AgGaSiS4 (I-4), Fe on Ga's site
functional: ML-r²SCAN with HSE06 band edges
remark: further charges may be stable
(0/1−) defect level above the top of the valence band: 1.8 eV

Sr3BiN (Pm-3m), C on Bi's site
functional: ML-r²SCAN+rVV10 with HSE06 band edges
remark: further charges may be stable
(0/1−) defect level above the top of the valence band: 0.5 eV

rubidium triiodide (Pnma, No. 62), O incorporated on the I sublattice
functional: ML-r²SCAN+rVV10 with HSE06 band edges
remark: further charges may be stable
(0/1−) defect level above the top of the valence band: 1.1 eV

Rb4ThMo4O16 (C2/c, No. 15), Ho incorporated on the Th sublattice
functional: ML-DD-RSH-CAM
remark: further charges may be stable; 4f levels left out
(0/1−) defect level above the top of the valence band: 2.7 eV

Rb2NbF7 (C2/c), Sr on Rb's site
functional: ML-r²SCAN with HSE06 band edges
remark: further charges may be stable
(0/1−) defect level above the top of the valence band: 6.7 eV

MgZnTe2 (P-4m2), Li on Zn's site
functional: ML-DD-RSH-CAM
remark: further charges may be stable
(0/1−) defect level above the top of the valence band: 0.3 eV

ordered In0.75Al0.25Sb (I-42m, No. 121), Mg incorporated on the Al sublattice
functional: ML-DD-RSH-CAM
remark: further charges may be stable
(0/1−) defect level above the top of the valence band: 0.0 eV

Fr2Ga9Ni3P3Se13 (Ima2), Se vacancy
functional: ML-r²SCAN with HSE06 band edges
remark: further charges may be stable
(0/1−) defect level above the top of the valence band: 1.1 eV

HAuGa2O4 (P-6m2), H vacancy
functional: ML-r²SCAN with HSE06 band edges
remark: further charges may be stable
(0/1−) defect level above the top of the valence band: 0.5 eV

Cu2Al2SeS3 (C2, No. 5), Cu on the Al site
functional: ML-r²SCAN with HSE06 band edges
remark: further charges may be stable
(0/1−) defect level above the top of the valence band: 0.8 eV

Mg2NbN3 (C2/c), As on N's site
functional: ML-r²SCAN with HSE06 band edges
remark: further charges may be stable
(0/1−) defect level above the top of the valence band: 2.3 eV

Ruddlesden–Popper Ba3Zr2O7, Ga incorporated on the Zr sublattice
functional: ML-HSE06
remark: further charges may be stable
(0/1−) defect level above the top of the valence band: 0.8 eV

pyrite-type zinc dioxide, As incorporated on the O sublattice
functional: ML-r²SCAN with HSE06 band edges
remark: further charges may be stable
(0/1−) defect level above the top of the valence band: 2.2 eV

germanium disulphide (I-42d, No. 122), S vacancy defect
functional: ML-r²SCAN+rVV10 with HSE06 band edges
remark: further charges may be stable
(0/1−) defect level above the top of the valence band: 2.4 eV

GaAl2N3 (Cc, No. 9), Zn incorporated on the Ga sublattice
functional: ML-r²SCAN with HSE06 band edges
remark: further charges may be stable
(0/1−) defect level above the top of the valence band: 1.1 eV

α-PbO2-type magnesium difluoride, O incorporated on the F sublattice
functional: ML-r²SCAN with HSE06 band edges
remark: further charges may be stable
(0/1−) defect level above the top of the valence band: 5.1 eV

palladium(II) selenite (Pnma, No. 62), Pd vacancy defect
functional: ML-r²SCAN with HSE06 band edges
remark: further charges may be stable
(0/1−) defect level above the top of the valence band: 0.4 eV

Cd2Ru2O7 (Fd-3m, No. 227), Cd self-interstitial
functional: ML-r²SCAN with HSE06 band edges
remark: further charges may be stable
(0/1−) defect level above the top of the valence band: 1.5 eV

Ca2BiVO6 (Cmc21), Si on V's site
functional: ML-r²SCAN with HSE06 band edges
remark: further charges may be stable
(0/1−) defect level above the top of the valence band: 0.9 eV

Ge(SeO3)2 (Pa-3, No. 205), H in an interstitial position
functional: ML-r²SCAN with HSE06 band edges
remark: further charges may be stable
(0/1−) defect level above the top of the valence band: 4.1 eV

SrBiO2Br (Cmcm, No. 63), N incorporated on the O sublattice
functional: ML-HSE06
remark: further charges may be stable
(0/1−) defect level above the top of the valence band: 1.5 eV

LiZn2GaO4 (I-42m, No. 121), Ga vacancy defect
functional: ML-HSE06
remark: further charges may be stable
(0/1−) defect level above the top of the valence band: 1.8 eV

AgCd2AlTe4 (I-42m), N on Te's site
functional: ML-DD-RSH-CAM
remark: further charges may be stable
(0/1−) defect level above the top of the valence band: 0.1 eV

ZnWTeO6 (P-421m), W on Te's site
functional: ML-r²SCAN+rVV10 with HSE06 band edges
remark: further charges may be stable
(0/1−) defect level above the top of the valence band: 3.7 eV